Within ML-DFT (r2SCAN), Rb2SrPuO6 (Fm-3m) (temperature: 300) is found to have a κ<sub>L</sub> (avg., isotopically pure, 300 K, r2SCAN-BTE) of 2.98 W/m·K.

Within ML-DFT (r2SCAN), Sc<sub>2</sub>In<sub>3</sub>Ge<sub>3</sub> (No. 59) is found to have a formation energy from the elements of -0.37 eV/atom.

Within ML-r²SCAN, quasi-harmonic to first order, ordered Ca<sub>3</sub>Al<sub>2.25</sub>Ga<sub>0.75</sub>Ag (No. 12) is found to have an average linear CTE at 300 K (r2SCAN) of 16.4 ppm/°C.

Within ML-r²SCAN+rVV10 with HSE06 band edges, 1L GaTe contacted by NiSi<sub>2</sub>(111) (remark: this method failed a lab check) is found to have an electron barrier height of 0.91 eV.

1L phosphorene contacted by AuAl<sub>2</sub>(111) was studied in ML-r²SCAN+rVV10, where its W<sub>ad</sub> (unrelaxed) equals 1.03 J/m2.

Within ML-hybrid DFT (HSE06), Li4Ag2TiWS8 (C2) is found to have an estimated energy gap of 1.91 eV.

amorphous La0.8P0.2O1.7 on 3C-SiC was studied in ML-r²SCAN with hybrid band edges (remark: a learned potential made the glass; this method failed a lab check), where its electron barrier height equals 3.28 eV.

a film of W<sub>5</sub>Si<sub>3</sub>(110) on TbMg(111) was studied in ML-r²SCAN+rVV10 (remark: this method failed a lab check), where its work of separation equals 3.39 J/m2.

A neutral Mg vacancy defect (Vac<sub>Mg</sub>) in BaMg<sub>11</sub>Al (No. 12) (in the magnesium-rich limit) was studied in ML-DFT (r2SCAN), where its ΔE<sub>f</sub> equals 0.85 eV.

Within ML-DFT (r2SCAN), the (201) surface of SnNb2O7 (C2/c) is found to have a surface formation energy of 0.97 J/m2.

Within ML-r²SCAN+rVV10 with HSE06 band edges, PtP<sub>2</sub>(100) covered by FeP<sub>2</sub>(101) is found to have a VBM of the film relative to the substrate of -0.22 eV.

A (0 2 1) slab of ScTaO<sub>4</sub> (No. 12) was studied in ML-RPBE, where its energy of sulfur adsorption with the revised Perdew–Burke–Ernzerhof (RPBE) functional equals 1.18 eV.

A (-2 1 1) slab of Pd<sub>13</sub>Ge<sub>2</sub> (No. 2) was studied in an ML model of the study of adsorption in HSE06 (starting from r²SCAN's structures), where its HCOO adsorption energy (HSE06) equals -0.89 eV.

Within ML-r²SCAN+rVV10, ordered In<sub>2.5</sub>Ga<sub>0.5</sub>Cl<sub>4</sub> (No. 212) is found to have a shear modulus of elasticity of 5.8 GPa.

LiCoTe<sub>2</sub>Se<sub>2</sub> (No. 10) was studied in ML-r²SCAN+rVV10, where its plasma frequency ω<sub>p</sub> equals 2.94 eV.

Within ML-DFT (r2SCAN), a (0 1 0) slab of MgVSb<sub>4</sub> (No. 55) is found to have a surface formation energy of 0.48 J/m2.

Lu<sub>3</sub>Ti<sub>2</sub>Se<sub>4</sub>S<sub>2</sub> (No. 139) was studied in ML-DFT (r2SCAN), where its shear modulus of elasticity equals 46.7 GPa.

Within ML-DFT (r2SCAN), MnPd<sub>4</sub>Al (No. 65) is found to have a plasma frequency ω<sub>p</sub> of 4.95 eV.

BiFeO<sub>3</sub> (No. 9) was studied in ML-HSE06, on the structure from r²SCAN+U, where its optical permittivity ε<sub>opt</sub> equals 5.79.

Within an ML model of a dielectric-dependent hybrid with spin–orbit coupling, CaHfO3/BiScO3 on Sr0.5Pb0.5ZrO3(001) (remark: this method failed a lab check) is found to have a CBM of the second layer relative to the first layer of -2.00 eV.

Hf<sub>13</sub>Sc<sub>5</sub>SnPt<sub>3</sub> (No. 148) was studied in ML-DFT (r2SCAN), where its estimated energy gap equals 0.00 eV.

Within ML-r²SCAN+rVV10 with HSE06 band edges, ZrS<sub>3</sub>(001) covered by MgO(100) is found to have a VBM of the film relative to the substrate of 0.29 eV.

Within ML-DFT (r2SCAN), a (10-17) slab of Ba<sub>3</sub>Gd<sub>4</sub>O<sub>9</sub> (No. 155) is found to have a surface formation energy of 0.94 J/m2.

Within ML-DFT (r2SCAN), huntite-type NdAl₃(BO₃)₄ (at a temperature of 300 K) is found to have a k<sub>L</sub> (no isotope scattering) of 9.7 W/m·K.

a film of Dy(10-10) on BeO(10-10) was studied in ML-r²SCAN+rVV10 (remark: this method failed a lab check), where its work of separation equals 1.23 J/m2.

Within ML-DFT (r2SCAN), amorphous Co<sub>67</sub>B<sub>29</sub>Ta<sub>4</sub> (remark: a learned potential made the glass) is found to have a mass density ρ<sub>m</sub> of 8.81 g/cm³.

Within ML-DFT (r2SCAN), ordered Sr<sub>2</sub>RhSn<sub>0.5</sub>Si<sub>0.5</sub> (No. 187) is found to have a bulk modulus K of 28.3 GPa.

Within ML-DFT (r2SCAN), Sr2Be3Si6NiW10 (P1) is found to have an intrinsic resistivity at 300 K of 95 μΩ-cm.

Within ML-r²SCAN+rVV10, a stack of two Cr<sub>3</sub>S<sub>4</sub> monolayers (remark: this method failed a lab check) is found to have a work of separation of 0.366 J/m2.

Within ML-r²SCAN+rVV10, Y(0001) on Pd2Si(11−21) (Fe2P structure) (remark: this method failed a lab check) is found to have a work of separation of 3.39 J/m2.

Within ML-DFT (r2SCAN), Ca<sub>2</sub>MnRh<sub>4</sub>P<sub>3</sub> (No. 115) is found to have a plasma frequency ω<sub>p</sub> of 2.10 eV.

Li on Sr's site in SrZnF4 (I41/a) was studied in ML-hybrid DFT (HSE06) (remark: further charges may be stable), where its (0/-) CTL above the VBM equals 0.96 eV.